* ScY(AsO4)2 (C2/m): ML-DFT-HSE06 estimated bandgap energy 5.6 eV